# Predictions of a model fitted to DFT (not first-principles results)

KY₂SbTe₂(0001) slab (space group P3̄m1), from the bulk band edges by ML-r2SCAN+rVV10 -> VBM depth below vacuum 1.72 eV
amorphous SiO₂–CaO–B₂O₃ (68.8 mol% SiO₂, 27.1 mol% CaO, 4.2 mol% B₂O₃) by ML-r2SCAN+rVV10 (remark: a learned potential made the glass) -> Young's modulus 62 GPa